Predictions of a model fitted to DFT for materials that may not exist (not simulated directly).

We ran ML-r2SCAN+rVV10 on Ta2Mo4Ir3Se (Cmmm) and found that its estimated Eg is 0.00 eV.
We ran ML-r2SCAN on SrY2Hf2Ga2O11 (P21212) and found that its estimated Eg is 5.00 eV.
When Li4Sr3O5 (R-3m) is calculated with ML-r2SCAN, the estimated Eg is 4.40 eV.
We ran ML-r2SCAN+rVV10 on W2NF9 (P21/c) and found that its estimated Eg is 4.26 eV.
We ran ML-r2SCAN+rVV10 on Sr2Pt4InBi3 (P-4m2) and found that its estimated Eg is 0.00 eV.
When La2Pd3PtAs4 (P-4m2) is calculated with ML-r2SCAN, the estimated Eg is 0.00 eV.
When Ba2AuIn3 (Cm) is calculated with ML-r2SCAN, the estimated Eg is 0.00 eV.
We ran ML-r2SCAN+rVV10 on Y3SCl3 (R-3) and found that its estimated Eg is 0.00 eV.